Mg3Se2S (Cc, No. 9), Mg-site Mn by an ML model of the study of a defect (r²SCAN+rVV10, against HSE06's band edges) (remark: further charges may be stable) -> defect formation enthalpy at mid-gap E_F under the growth conditions most favourable to the defect 0.0 eV
potassium yttrium carbonate (KY(CO3)2) (C2/c, No. 15), K vacancy defect, under the most favorable growth conditions for the defect by ML-r²SCAN with HSE06 band edges (remark: further charges may be stable) -> formation energy with the Fermi level at midgap -0.3 eV
dicadmium stannate (Cd2SnO4) (P4122, No. 91), Cd interstitial, under the most favorable growth conditions for the defect by ML-r²SCAN with HSE06 band edges (remark: further charges may be stable) -> formation energy with the Fermi level at midgap -0.5 eV
CuZn2InS4 (copper zinc indium sulfide) (I-42m, No. 121), Cu-site Mn, under the most favorable growth conditions for the defect by ML-r²SCAN with HSE06 band edges (remark: further charges may be stable) -> formation energy with the Fermi level at midgap 0.1 eV
Si2TeS3 (Cm), Te on S's site, in the growth that favours it most by ML-r²SCAN+rVV10 with HSE06 band edges (remark: further charges may be stable) -> formation energy with the Fermi level at midgap 0.1 eV
Be7ZnTe8 (beryllium zinc telluride) (F-43m, No. 216), Zn-site In, under the most favorable growth conditions for the defect by ML-r²SCAN+rVV10 with HSE06 band edges (remark: further charges may be stable) -> formation energy with the Fermi level at midgap 1.0 eV
Ag2CdSiOS3 (Cm), Si on O's site by an ML model of the study of a defect (r²SCAN, against HSE06's band edges) (remark: further charges may be stable) -> defect formation enthalpy at mid-gap E_F under the growth conditions most favourable to the defect 5.0 eV
Li3Y4AgSe2S6 (R-3m, No. 166), Y-site Ti by an ML model of the study of a defect (r²SCAN, against HSE06's band edges, with one trapped carrier's self-interaction removed) (remark: further charges may be stable) -> defect formation enthalpy at mid-gap E_F under the growth conditions most favourable to the defect 0.8 eV
BaSr2(CO3)2F2 (Cmcm, No. 63), Ba vacancy defect, under the most favorable growth conditions for the defect by ML-r²SCAN with HSE06 band edges (remark: further charges may be stable) -> formation energy with the Fermi level at midgap -0.3 eV
zirconium(IV) oxide (ZrO2) (Pbca, No. 61), Li interstitial, under the most favorable growth conditions for the defect by ML-r²SCAN with HSE06 band edges (remark: further charges may be stable) -> formation energy with the Fermi level at midgap -0.4 eV
Ag2ZnSiSeS3 (Cm, No. 8), H interstitial by an ML model of the study of a defect (r²SCAN+rVV10, against HSE06's band edges) (remark: further charges may be stable) -> defect formation enthalpy at mid-gap E_F under the growth conditions most favourable to the defect 1.7 eV
Ca4OS3 (Pmn21), As on O's site, in the growth that favours it most by ML-r²SCAN with HSE06 band edges (remark: further charges may be stable) -> formation energy with the Fermi level at midgap 2.1 eV
GaAl3N4 (gallium aluminum nitride) (P-43m, No. 215), Ga-site Sc, under the most favorable growth conditions for the defect by ML-r²SCAN with HSE06 band edges (remark: further charges may be stable) -> formation energy with the Fermi level at midgap 1.3 eV
Ca2Sn (Pnma), Ag on Ca's site, in the growth that favours it most by ML-r²SCAN with HSE06 band edges (remark: further charges may be stable) -> formation energy with the Fermi level at midgap 0.7 eV
Bi2W2O9 (Pbcn), Mn on Bi's site, in the growth that favours it most by ML-r²SCAN with HSE06 band edges (remark: further charges may be stable) -> formation energy with the Fermi level at midgap 1.3 eV
GeNb2O6 (C2/c, No. 15), Nb-site vanadium by an ML model of the study of a defect (r²SCAN, against HSE06's band edges) (remark: further charges may be stable) -> defect formation enthalpy at mid-gap E_F under the growth conditions most favourable to the defect 0.4 eV
CaPbZrTiO6 (P21, No. 4), O vacancy defect, under the most favorable growth conditions for the defect by ML-r²SCAN with HSE06 band edges (remark: further charges may be stable) -> formation energy with the Fermi level at midgap 0.8 eV
scandium pyrosilicate (Sc2Si2O7) (Fd-3m, No. 227), Ni interstitial by an ML model of the study of a defect (r²SCAN, against HSE06's band edges) (remark: further charges may be stable) -> defect formation enthalpy at mid-gap E_F under the growth conditions most favourable to the defect 4.6 eV
BaZr(PO4)2 (P-1), interstitial S, in the growth that favours it most by ML-r²SCAN with HSE06 band edges (remark: further charges may be stable) -> formation energy with the Fermi level at midgap 3.3 eV
Mg3ZnO4 (magnesium zinc oxide) (Pmmm, No. 47), Zn-site Sn, under the most favorable growth conditions for the defect by ML-r²SCAN with HSE06 band edges (remark: further charges may be stable) -> formation energy with the Fermi level at midgap 1.3 eV
C7H12INO (P-62c, No. 190), I-site Te, under the most favorable growth conditions for the defect by ML-r²SCAN with HSE06 band edges (remark: further charges may be stable) -> formation energy with the Fermi level at midgap 1.1 eV
HgGa4P4Te (R3m), Mg on Ga's site, in the growth that favours it most by ML-r²SCAN with HSE06 band edges (remark: further charges may be stable) -> formation energy with the Fermi level at midgap 0.6 eV
Al2SiTe (I-42d, No. 122), Te-site Cl by an ML model of the study of a defect (r²SCAN+rVV10, against HSE06's band edges) (remark: further charges may be stable) -> defect formation enthalpy at mid-gap E_F under the growth conditions most favourable to the defect 1.3 eV
KNa2BO3 (Pmmn), interstitial Zn, in the growth that favours it most by ML-r²SCAN with HSE06 band edges (remark: further charges may be stable) -> formation energy with the Fermi level at midgap 2.8 eV